1. ScCrFeSi2 (#119): ML-r2SCAN bulk modulus 125 GPa